ML-r2SCAN+rVV10 predicts that hexagonal YbKS₂ (space group P6₃/mmc, #194) has an elastic constant C13 of 24 GPa. ML-r2SCAN+rVV10 predicts that the (001) surface plane of tetragonal Ba₄SiAs₄ (space group P4₂/nmc, #137) has a predicted surface electronic gap of 0.58 eV. ML-r2SCAN meta-GGA predicts that Sr2Pd4MgSi3 (space group P-4m2) has an absorptive part of the interband relative permittivity at 1.5 eV of 16.2. ML-r2SCAN+U gives BaCoP2O7 (space group P-1) (at 300 K) a κ_L at 100 nm grain size of 1.58 W/m·K. ML-r2SCAN meta-GGA gives Dy2OSe2 (space group Pnma) a highest lattice vibrational frequency of 533 cm-1. ML-r2SCAN meta-GGA predicts that tetragonal Al₂Mg₂Y (space group I4/mmm, #139) has an interband ε_2 averaged over 800–2500 nm of 36.6. ML-r2SCAN+U+rVV10 gives MnGe2Te4 (space group R-3m) a total magnetic moment per atom of 0.000 μB/atom. ML-r2SCAN+rVV10 predicts that SrGaAlTe4 (space group P4/nbm) has a density-of-states mass m_d* for holes of 1.60 m₀.